Estimated by a model fitted to DFT

When a tetragonal Ta2B(001)/cubic Co2MnSi(110) stack is calculated with ML-predicted r²SCAN+rVV10, the work of separation is 4.71 J/m².
When a cubic Fe(110)/cubic RbI(110) stack is calculated with ML-predicted r²SCAN+rVV10 (remark: this method failed a lab check: work of separation), the work of separation is 0.49 J/m².
We ran ML-predicted r²SCAN+rVV10 on a tetragonal V3B2(110)/Cu3Au-type HfIr3(100) stack and found that its work of separation is 6.31 J/m².
When a cubic SrPd2(110)/cubic ScPt3(100) stack is calculated with ML-predicted r²SCAN+rVV10, the work of separation is 2.91 J/m².
When a cubic ZrN(100)/cubic Ta3Al2C(100) stack is calculated with ML-predicted r²SCAN+rVV10, the work of separation is 3.51 J/m².
We ran ML-predicted r²SCAN+rVV10 on a hexagonal Cd(0001)/tetragonal Zr2Si(101) stack and found that its work of separation is 2.12 J/m².
We ran ML-predicted r²SCAN+rVV10 on a monoclinic Al2O3(100)/orthorhombic K2SO4(001) stack and found that its work of separation is 0.38 J/m².
When P4/mmm MnPt(101) on Im-3m Fe(100) is calculated with ML-predicted r²SCAN+rVV10, the work of separation is 3.53 J/m².